Estimates for ideal, clean interfaces

Within ML-estimated r2SCAN+rVV10, an orthorhombic AlInN2(110) [wurtzite (10-10)]/stannite Ag2ZnSnS4(103) stack is found to have an ideal work of separation (W_sep) of 1.37 J/m2.
a MAX-phase Ti2AlN(10-10)/hexagonal Mo2GaC(10-12) stack was studied in ML-estimated r2SCAN+rVV10, where its ideal work of separation (W_sep) equals 3.6 J/m2.
Within ML-estimated r2SCAN+rVV10, R-3m Bi4Se3(0001) on Pm-3m CoAl(110) is found to have an ideal work of separation (W_sep) of 1.31 J/m2.
Within ML-estimated r2SCAN+rVV10, a hexagonal Ni3N(10-11)/rhombohedral NiS(10-11) stack is found to have an ideal work of separation (W_sep) of 3.08 J/m2.
Within ML-estimated r2SCAN+rVV10, a cubic ZrN(100)/hexagonal Nb3Se4(10-10) stack is found to have an ideal work of separation (W_sep) of 1.63 J/m2.
a cubic LaCd(110)/tetragonal ZrO2(100) stack was studied in ML-estimated r2SCAN+rVV10 (remark: this method failed a lab check: work of separation), where its ideal work of separation (W_sep) equals 1.38 J/m2.
Within ML-estimated r2SCAN+rVV10, an orthorhombic YGe(001)/orthorhombic Y3Ge4(001) stack is found to have an ideal work of separation (W_sep) of 2.49 J/m2.
a cubic TaN(100)/cubic TiRu(110) stack was studied in ML-estimated r2SCAN+rVV10, where its ideal work of separation (W_sep) equals 3.47 J/m2.
Within ML-estimated r2SCAN+rVV10, a fcc Co(111)/cubic DyH2(111) stack is found to have an ideal work of separation (W_sep) of 2.41 J/m2.
the Ce(111)/RhSi(001) interface was studied in ML-estimated r2SCAN+rVV10 (remark: this method has passed no lab check, and failed one on pairs that react), where its separation work equals 3.08 J/m2.
R-3 Mo3Te4(10-11) on P63/m Ti3Se4(10-10) was studied in ML-estimated r2SCAN+rVV10, where its ideal work of separation (W_sep) equals 1.11 J/m2.
a cubic Fe(100)/orthorhombic SrRuO3(010) stack was studied in ML-estimated r2SCAN+rVV10, where its ideal work of separation (W_sep) equals 4.37 J/m2.
a tetragonal Sn(110)/orthorhombic BaTiO3(010) stack was studied in ML-estimated r2SCAN+rVV10 (remark: this method failed a lab check: work of separation), where its ideal work of separation (W_sep) equals 0.68 J/m2.
Within ML-estimated r2SCAN+rVV10, a rhombohedral B13C2(0001)/cubic Ar(111) stack (remark: this method failed a lab check: work of separation) is found to have an ideal work of separation (W_sep) of 0.18 J/m2.
Fm-3m Pd(100) on Pm-3m ScF3(110) was studied in ML-estimated r2SCAN+rVV10 (remark: this method failed a lab check: work of separation), where its ideal work of separation (W_sep) equals 0.52 J/m2.
Within ML-estimated r2SCAN+rVV10, a cubic HfRu(111)/cubic TiW(111) [bcc (111)] stack is found to have an ideal work of separation (W_sep) of 6.89 J/m2.
Within ML-estimated r2SCAN+rVV10, a cubic Ca(100)/cubic SrMnO3(100) stack (remark: this method failed a lab check: work of separation) is found to have an ideal work of separation (W_sep) of 3.86 J/m2.
R-3m MoB2(10-14) on Pmn21 TaIrTe4(001) was studied in ML-estimated r2SCAN+rVV10, where its ideal work of separation (W_sep) equals 0.89 J/m2.
Within ML-estimated r2SCAN+rVV10, a tetragonal CuAl2(110)/orthorhombic SrZrO3(010) stack (remark: this method failed a lab check: work of separation) is found to have an ideal work of separation (W_sep) of 1.64 J/m2.
Within ML-estimated r2SCAN+rVV10, the Rh(111)/GaPO4(01−12) interface (remark: this method failed a lab check: a work of adhesion's change between two substrates) is found to have a separation work of 1.18 J/m2.
a NaCl-type ThGe(100)/rhombohedral Bi2GeTe4(0001) stack was studied in ML-estimated r2SCAN+rVV10 (remark: this method failed a lab check: work of separation), where its ideal work of separation (W_sep) equals 0.81 J/m2.
a bcc Nb(100)/monoclinic Te2O5(100) stack was studied in ML-estimated r2SCAN+rVV10 (remark: this method failed a lab check: work of separation), where its ideal work of separation (W_sep) equals 4.59 J/m2.
I4/mcm Mo5Si3(110) on P3121 AlAsO4(01-12) was studied in ML-estimated r2SCAN+rVV10 (remark: this method failed a lab check: work of separation), where its ideal work of separation (W_sep) equals 2.3 J/m2.
Within ML-estimated r2SCAN+rVV10, Fm-3m Au(110) on Fdd2 Y3Ge5(010) is found to have an ideal work of separation (W_sep) of 2.44 J/m2.